Estimated by a model fitted to DFT

| crystal | symmetry | system | functional | remark | result |
|---|---|---|---|---|---|
| cuprite Cu2O | Pn-3m, cubic | migration of the sulfur interstitial, +2 charge state | estimated DFT (r2SCAN) | - | migration barrier 0.64 eV |
| beta-Si3N4 | - | Ta_Si–Sn_Si | estimated hybrid DFT (HSE06) | shallow levels aren't counted | trap depth Ec − Et (+/-) 2.28 eV |
| GaP | - | migration of the molybdenum interstitial, +3 charge state | ML-DFT (r2SCAN) | - | migration barrier 1.61 eV |
| 4H-SiC | - | Pd_C–F_C | ML-hybrid DFT (HSE06) | shallow levels aren't counted | trap level Et − Ev (0/-) 2.35 eV |
| α-Al2O3 | R-3c, rhombohedral | Sn_Al–Mg_Al | ML-estimated hybrid DFT (HSE06) | shallow levels aren't counted | trap level Et − Ev (+/0) 0.27 eV |
| anatase TiO2 | I41/amd | Mg on Ti's site next to Sb on Ti's site | ML-predicted hybrid DFT (HSE06) | shallow levels aren't counted | trap level Et − Ev (+/-) 1.08 eV |
| monoclinic HfO2 | P21/c | Br on O's site next to Ta on Hf's site | ML-estimated hybrid DFT (HSE06) | - | Eb (positive means attraction) for EF = Ev + Eg/2 -0.17 eV |
| orthorhombic YF3 | Pnma, orthorhombic | migration of the lanthanum interstitial, +3 charge state | ML-estimated DFT (r2SCAN) | - | migration barrier 1.96 eV |
| bixbyite In2O3 | Ia-3, cubic | migration of the nitrogen interstitial, +1 charge state | estimated hybrid DFT (HSE06) | - | migration barrier 2.13 eV |
| Si2N2O | Cmc21 | B on Si's site next to Y on Si's site | estimated hybrid DFT (HSE06) | - | Eb (positive means attraction) for p-type limit, EF = Ev 1.13 eV |
| baddeleyite (ZrO2) | - | Na_i–La_Zr | surrogate hybrid DFT (HSE06) | - | Eb (positive means attraction) for neutral pair from neutral constituents 4.73 eV |
| InGaZnO4 | P2/m | Mn on Zn's site next to Si on Zn's site, an ordered alloy | surrogate hybrid DFT (HSE06) | shallow levels aren't counted | trap depth Ec − Et (3+/2+) 2.39 eV |
| beta-Ga2O3 | C2/m | Fe on Ga's site next to interstitial Be | ML-estimated hybrid DFT (HSE06) | - | Eb (positive means attraction) for neutral pair from neutral constituents 1.52 eV |
| InP | - | V_In–Ti_In | ML-predicted hybrid DFT (HSE06) | - | Eb (positive means attraction) for Ti_In^• + V_In′ → (Ti_In-V_In)^× 0.56 eV |
| zinc-blende Si0.5Ge0.5 | F-43m, cubic | F_Si–B_Ge, compositionally ordered alloy | ML-predicted hybrid DFT (HSE06) | shallow levels aren't counted | trap level Et − Ev (0/-) 0.98 eV |
| zinc-blende BN | - | Ti_B–Ge_B | estimated hybrid DFT (HSE06) | shallow levels aren't counted | trap level Et − Ev (2+/+) 2.96 eV |